ML-r²SCAN+rVV10 predicts that glassy (Ta2O5)0.389(TeO2)0.611 (remark: a learned potential made the glass) has a formation energy per atom of -2.25 eV atom⁻¹.
ML-r²SCAN+rVV10 predicts that glassy Sn0.61Zr0.31Y0.04La0.04O0.86N0.733 (remark: a learned potential made the glass) has a formation energy per atom of -1.72 eV atom⁻¹.
ML-r²SCAN+rVV10 predicts that glassy (HfO2)0.655(La2O3)0.212(TiO2)0.133 (remark: a learned potential made the glass) has a formation energy per atom of -3.73 eV atom⁻¹.
ML-r²SCAN+rVV10 gives a-Zr₀.₅₈Ta₀.₃₆Al₀.₀₆O₂.₁₅ (remark: a learned potential made the glass) a formation energy per atom of -3.40 eV atom⁻¹.